Machine-learning estimates, not calculations

diamond cubic Si (Fd-3m), Ag on Si's site next to I on Si's site
functional: surrogate HSE06
binding energy ((Ag_{Si}-I_{Si})^{×} from Ag_{Si}′ + I_{Si}^{•}, positive if bound): 2.56 eV